According to an ML model of a learned potential, 67Ga2O3-33Ta2O5 glass (mol%) has a mass density of 5.34 g/cm^3.
At the ML model of a learned potential level, amorphous Si67Y21Ta12 oxide shows a mass density of 3.46 g/cm^3.